# Values estimated by a neural network for possibly hypothetical materials (not first-principles results)

amorphous lanthanum zirconium oxide (Zr/(La+Zr) = 0.33)
functional: ML-r2SCAN with HSE06's shift
remark: a learned potential made the glass; this method failed a lab check
predicted Tauc-plot optical bandgap: 5.1 eV

orthorhombic Ba3Cu2O5 (#71), (107) surface
functional: ML-r2SCAN+U
ionization energy: 3.6 eV

triclinic ordered Hf0.75Zr0.25O2 (#1), Nb_Hf
functional: ML-DD-RSH-CAM
remark: further charges may be stable
(+1/0) thermodynamic transition level above the valence band edge: 4.1 eV

amorphous Si/Zr-doped HfO2 (15 cation % Si and 6 cation % Zr)
functional: ML-r2SCAN
remark: a learned potential made the glass
ε(0): 16